## Cd0.0625Mg0.9375Se0.9375Te0.0625/AlGaSb (50% Al) heterojunction (substrate: In0.75Ga0.25As(001))
ML-HSE06 with spin–orbit coupling results
predicted bandgap of Cd0.0625Mg0.9375Se0.9375Te0.0625: 3.08 eV

## amorphous Ni–W–H (64 at.% Ni, 19 at.% W and 17 at.% H, ρ = 1.916 g/cm³)
ML-r²SCAN+rVV10 results
remark: a learned potential made the glass; the potential biases the coordination
mean number of nearest neighbours: 9.0

## Ga2 Mn3 Mo3 Pt28 Ti2 (I4/mmm, no. 139)
ML-DFT-r2SCAN results
density of states at the Fermi level: 0.555 per eV per atom

## cobalt aluminum germanide (Co5Al2Ge2) (R-3m, no. 166)
ML-DFT-r2SCAN results
magnitude of the spin polarization at the Fermi level: 2.7 %